Task: estimate the ML-r2SCAN+U result for Fe<sub>8</sub>MnAl<sub>15</sub>O<sub>32</sub> (iron manganese aluminum oxide) (C2/m).
Answer: estimated band-gap energy 2.2 eV

Task: estimate the ML-r²SCAN result for Cd2Se3S (P21).
Answer: estimated band-gap energy 1.1 eV

Q: What does ML-r²SCAN give for C<sub>11</sub>H<sub>12</sub>N<sub>2</sub>O (P2<sub>1</sub>)?
A: The estimated band-gap energy is 3.5 eV.

Q: What does ML-r2SCAN+rVV10 give for Cu2MgSiTe4 (Pmn21)?
A: The estimated band-gap energy is 1.0 eV.

Task: estimate the ML-r²SCAN result for the Hf-Ir-Pd compound Hf<sub>4</sub>IrPd (P4/mcc).
Answer: estimated band-gap energy 0.0 eV

Q: What does ML-r²SCAN give for Eu6Ru22Cd (Fm-3m)?
A: The estimated band-gap energy is 0.0 eV.

Task: estimate the ML-r²SCAN result for Y<sub>4</sub>IrAl<sub>6</sub>B<sub>4</sub> (yttrium iridium aluminum boride) (P2/m).
Answer: estimated band-gap energy 0.0 eV

Q: What does ML-r2SCAN+rVV10 give for Ca<sub>8</sub>Y<sub>8</sub>MgBi<sub>5</sub>S<sub>5</sub> (P4mm)?
A: The estimated band-gap energy is 0.0 eV.

Task: estimate the ML-r2SCAN+rVV10 result for the K-Pb-Bi compound K<sub>2</sub>PbBi<sub>2</sub> (C2/m).
Answer: estimated band-gap energy 0.0 eV

Task: estimate the ML-r²SCAN result for the Mg-Mn-Ga-Ru compound Mg<sub>8</sub>MnGa<sub>10</sub>Ru (R3).
Answer: estimated band-gap energy 0.0 eV

Task: estimate the ML-r2SCAN+rVV10 result for LaY<sub>3</sub>In<sub>4</sub>Te<sub>8</sub> (lanthanum yttrium indium telluride) (R-3m).
Answer: estimated band-gap energy 0.1 eV

Q: What does ML-r²SCAN give for the Pd-Ag-Ga compound Pd<sub>4</sub>Ag<sub>3</sub>Ga (P4/mmm)?
A: The estimated band-gap energy is 0.0 eV.